Machine-learning estimates for known or invented materials (not calculations)

Formula, Functional, Remark, Work of adhesion (W_ad) [J/m^2]
CdBiP₂Se₆ homobilayer (parent space group 148), ML-r2SCAN+rVV10, this method failed a lab check, 0.26
CuFeS₄ bilayer, ML-r2SCAN+rVV10, this method failed a lab check, 0.56